Rough figures, taken from calculations and perturbed at random

monoclinic HfO2, calcium atom occupying a hafnium site beside calcium at a hafnium site | approximate HSE06 (remark: the host may rearrange around Ca_Hf–Ca_Hf(-1); the host may rearrange around Ca_Hf(0)) | fixed-charge binding energy (q = -1): 1.16 eV